Estimates for ideal, clean interfaces

When Nb5Si3(110)/TiRu(110) is calculated with ML-r2SCAN+rVV10, the W_sep is 4.2 J/m².